Machine-learning estimates, not calculations

Pm-3n V3Si(111)/F-43m BAs(111)A interface | estimated r2SCAN+rVV10 (remark: this method failed a lab check: work of separation) | work of separation: 4.29 J/m²
Hf(0001) on ZrSi2(001) (C49 structure) | estimated r2SCAN+rVV10 (remark: this method has passed no lab check, and failed one on pairs that react) | work of separation: 3.86 J/m²
Fm-3m TiC(100)/Fm-3m ThGe(100) interface | estimated r2SCAN+rVV10 | work of separation: 2.36 J/m²
I4/mmm Pt2Si(101)/P4/mmm TiAl(101) interface | estimated r2SCAN+rVV10 | work of separation: 3.41 J/m²
P63mc PbI2(0001) [4H polytype]/P41212 TeO2(110) interface | estimated r2SCAN+rVV10 | work of separation: 0.19 J/m²
P42/mnm IrO2(100) on R-3m TlBiTe2(10-14) | estimated r2SCAN+rVV10 (remark: this method failed a lab check: work of separation) | work of separation: 1.51 J/m²
R-3m Ca2AsI(0001)/Immm Li2PdO2(001) interface | estimated r2SCAN+rVV10 | work of separation: 0.19 J/m²
R-3m Pt3Te4(0001)/P6/mmm YCu5(10-10) interface | estimated r2SCAN+rVV10 | work of separation: 1.73 J/m²
Pm-3m TbZn(100)/Pnma Ni3B(001) interface | estimated r2SCAN+rVV10 | work of separation: 4.13 J/m²
P63/mcm Sc5Ge3(0001)/P4/mmm PdHg(101) interface | estimated r2SCAN+rVV10 | work of separation: 2.64 J/m²
R3m KNO3(11-20)/I4/mmm Th2N2Te(103) interface | estimated r2SCAN+rVV10 | work of separation: 0.76 J/m²
Pm-3m PrCd(110)/R-3m Bi2Te2Se(0001) interface | estimated r2SCAN+rVV10 (remark: this method failed a lab check: work of separation) | work of separation: 1.09 J/m²
Im-3m Ta(110)/P63/mmc GaSe(0001) interface | estimated r2SCAN+rVV10 (remark: this method failed a lab check: work of separation) | work of separation: 1.71 J/m²
P3121 GaAsO4(0001) on R-3 La4Ti3O12(0001) | estimated r2SCAN+rVV10 | work of separation: 1.97 J/m²
Pm-3m Ni3Si(100)/Fm-3m RbI(100) interface | estimated r2SCAN+rVV10 (remark: this method failed a lab check: work of separation) | work of separation: 0.78 J/m²
C2/m Ni3Sn4(001)/R-3c LaCuO3(01-12) interface | estimated r2SCAN+rVV10 | work of separation: 2.92 J/m²
Pm-3m Pd3Sn(110)/R3m BaTiO3(11-20) interface | estimated r2SCAN+rVV10 (remark: this method failed a lab check: work of separation) | work of separation: 1.2 J/m²
Fm-3m YP(100)/Fm-3m Rh(100) interface | estimated r2SCAN+rVV10 | work of separation: 3.23 J/m²
F-43m AlP(100)/P-43m Cu3NbSe4(100) interface | estimated r2SCAN+rVV10 | work of separation: 1.01 J/m²
Fm-3m BaSe(100)/P63mc CdBr2(0001) interface | estimated r2SCAN+rVV10 | work of separation: 0.26 J/m²
P42/mnm V8N(100)/Fddd Ag2SeO4(011) interface | estimated r2SCAN+rVV10 (remark: this method failed a lab check: work of separation) | work of separation: 4.63 J/m²
P63/mmc Co(0001) on R-3m Bi4Te3(10-11) | estimated r2SCAN+rVV10 (remark: this method failed a lab check: work of separation) | work of separation: 1.82 J/m²
P63/mmc Dy(10-11) on P63/mmc Er(0001) | estimated r2SCAN+rVV10 | work of separation: 2.2 J/m²
P63/mmc Os(0001)/Imm2 SrSi6N8(010) interface | estimated r2SCAN+rVV10 (remark: this method failed a lab check: work of separation) | work of separation: 3.2 J/m²
P63/mmc Mg(0001)/F-43m ZnSe(100) interface | estimated r2SCAN+rVV10 (remark: this method failed a lab check: work of separation) | work of separation: 0.7 J/m²
P63/mmc PtSb(10-10)/R-3m RbHoO2(10-11) interface | estimated r2SCAN+rVV10 (remark: this method failed a lab check: work of separation) | work of separation: 0.63 J/m²
Fm-3m Cs2SnCl6(111) on Pmn21 Cu2HgSiS4(010) | estimated r2SCAN+rVV10 | work of separation: 0.25 J/m²
Pbcn FeAl3Si2(110)/R-3c Al2O3(0001) interface | estimated r2SCAN+rVV10 (remark: this method failed a lab check: work of separation) | work of separation: 1.75 J/m²
P63/mmc Ti(0001)/F-43m AlAs(110) interface | estimated r2SCAN+rVV10 (remark: this method failed a lab check: work of separation) | work of separation: 2.55 J/m²
Fm-3m Ca(111)/P-3m1 Mg3Sb2(10-11) interface | estimated r2SCAN+rVV10 (remark: this method failed a lab check: work of separation) | work of separation: 1.08 J/m²
Fm-3m Co2FeAl(110)/Amm2 BaTiO3(010) interface | estimated r2SCAN+rVV10 (remark: this method failed a lab check: work of separation) | work of separation: 1.35 J/m²
F-43m TiPtSn(100) on Fm-3m CaS(100) | estimated r2SCAN+rVV10 | work of separation: 0.81 J/m²